Estimates, from a fitted model

If I recall correctly, Gd2 Na1 O6 Ta1 has an ML-estimated band-gap energy of 4.77 electronvolts.

The ML-estimated band gap energy of SP$_{1.88}$As$_{0.12}$Ca$_{2}$O$_{10}$ is roughly 7.32 electron-volts.

Ba$_{0.4}$Ca$_{0.6}$TiO$_{3}$ (space group Pm$\bar{3}$m) | ML-estimated band gap | 3.20 eV